ML estimates for real and hypothetical materials (not calculations).

ML-r2SCAN predicts that magnesium aluminum oxynitride glass (Mg0.54Al0.46O1.071N0.106) (remark: a learned potential made the glass) has a static relative permittivity of 9.4. ML-r2SCAN predicts that a BaMgCu4(311) slab [F-43m] has a surface energy per unit area of 0.67 J/m². ML-r2SCAN gives a Sc2Ni2Ge(212) slab [P42/mnm] a surface energy per unit area of 1.58 J/m². ML-r2SCAN gives Zr0.78Ti0.17Hf0.05Ox glass (remark: a learned potential made the glass) a static relative permittivity of 24.5.